| Formula | Functional | Closest atomic contact across the interface [Å] |
|---|---|---|
| film of tetragonal LaOCl (001) on orthorhombic SrHfO3 (010) | ML-r2SCAN+rVV10 | 2.79 |
| P63/mmc Ru(10-10) on P63/mmc Ru(0001), fit 3 | ML-r2SCAN+rVV10 | 2.55 |
| film of rhombohedral RbTmS2 (0001) on cubic MgSe (100) | ML-r2SCAN+rVV10 | 3.67 |
| film of cubic Pt (100) on TiO2 (100) [P42/mnm] | ML-r2SCAN+rVV10 | 2.02 |
| film of monoclinic AlGa3N4 (010) [wurtzite (11-20)] on hexagonal LaSeF (10-10) | ML-r2SCAN+rVV10 | 1.83 |
| film of cubic YPd3 (111) on hexagonal La10Si8O3 (10-10) | ML-r2SCAN+rVV10 | 2.42 |
| film of cubic PbS (100) on cubic In2O3 (110) | ML-r2SCAN+rVV10 | 2.32 |
| Fm-3m NdSe(100) on R-3c MgCO3(10-14) | ML-r2SCAN+rVV10 | 2.50 |
| film of tetragonal TiAl3 (112) on monoclinic GdTaO4 (010) | ML-r2SCAN+rVV10 | 1.91 |
| film of orthorhombic PbZrO3 (001) on trigonal GeO2 (10-11) | ML-r2SCAN+rVV10 | 1.77 |
| film of orthorhombic PtGe (011) on cubic Ni (110) | ML-r2SCAN+rVV10 | 2.29 |
| film of trigonal HfS2 (0001) on monoclinic SrGeO3 (10-1) | ML-r2SCAN+rVV10 | 2.46 |
| film of orthorhombic Ti3B4 (001) on orthorhombic GeF2 (011) | ML-r2SCAN+rVV10 | 1.92 |
| Pm-3m LaB6(111) on I41/a AgTcO4(001) | ML-r2SCAN+rVV10 | 1.51 |
| film of tetragonal Ba3TiS5 (001) on rhombohedral LaCuO2 (11-20) | ML-r2SCAN+rVV10 | 2.44 |
| P-4m2 AlInAs2(001) [zincblende (100)] on P-1 Fe3Al2Si3(001) | ML-r2SCAN+rVV10 | 2.34 |
| film of orthorhombic GdAlO3 (001) on tetragonal BaTiO3 (100) | ML-r2SCAN+rVV10 | 1.86 |
| film of orthorhombic ZnAs (001) on orthorhombic LaGaO3 (100) | ML-r2SCAN+rVV10 | 1.97 |
| film of trigonal Pr2O3 (0001) on tetragonal PbBrF (001) | ML-r2SCAN+rVV10 | 2.96 |
| film of cubic CsBr (110) on monoclinic Li3TaO4 (001), coincidence cell 2 | ML-r2SCAN+rVV10 | 2.74 |
| film of cubic Cu (110) on rhombohedral GeSb2Te4 (0001) | ML-r2SCAN+rVV10 | 2.56 |
| film of cubic PdCu3 (110) on SiC (110) [F-43m] | ML-r2SCAN+rVV10 | 2.00 |
| film of cubic ZnTe (110) on cubic Ag3PO4 (110) | ML-r2SCAN+rVV10 | 1.97 |
| film of orthorhombic RuB2 (100) on cubic ZnTe (100) | ML-r2SCAN+rVV10 | 2.18 |
| film of tetragonal ZnF2 (110) on orthorhombic NiGe (001), coincidence cell 2 | ML-r2SCAN+rVV10 | 1.96 |
| Pnma HfSi(210) on Fm-3m NaCl(110) | ML-r2SCAN+rVV10 | 2.66 |
| film of tetragonal NbRu (111) on tetragonal Ta2B (211) | ML-r2SCAN+rVV10 | 2.17 |
| film of cubic CdSe (100) on rhombohedral NiCl2 (0001) | ML-r2SCAN+rVV10 | 3.22 |
| film of hexagonal Hf (0001) on TiGe (100) [Fm-3m], coincidence cell 2 | ML-r2SCAN+rVV10 | 2.68 |
| Fm-3m Pt(111) on C2221 Y3TaO7(110) | ML-r2SCAN+rVV10 | 2.05 |
| film of hexagonal GaS (0001) on rhombohedral MgCN2 (01-12) | ML-r2SCAN+rVV10 | 3.12 |
| Cmcm TaB(010) on F-43m ZnS(110) | ML-r2SCAN+rVV10 | 2.38 |